Values estimated by a neural network for known or invented materials:

NaC6 (space group P6/mmm) / ML-DFT-r2SCAN / phonon-limited resistivity at 300 K: 6 μΩ cm